Neural-network predictions for known or invented materials (not calculations):

Within ML-r2SCAN, Rb₄RuIrO₆ (#5) is found to have a mean electron mass of 11 m_e.

NiAgVO₄ (#4) was studied in ML-r2SCAN, where its mean electron mass equals 5 m_e.

Sr2NdInS5 (Cmc21) was studied in ML-r2SCAN+rVV10, without spin-orbit coupling, where its mean electron mass equals 0.4 m_e.

Ge₁₆TeP₆Ru₂ (#198) was studied in ML-r2SCAN, where its mean electron mass equals 0.7 m_e.